Machine-learning estimates for materials that may not exist:

When PaLaTe2PO11 in P-1 is calculated with ML-DFT-r2SCAN, the hole effective mass is 10.4 m0.
We ran ML-r²SCAN+rVV10 on Cs and Sn on each other's sites in Cs2SnGeTe4 in P21/c (charge: 0) and found that its site-exchange energy for two neighboring atoms is 1.27 eV.